| Formula | Symmetry | Method | T_lum (film thickness 10 nm) [%] |
|---|---|---|---|
| TiWAs2 | Imm2 | ML-r2SCAN | 21.2 |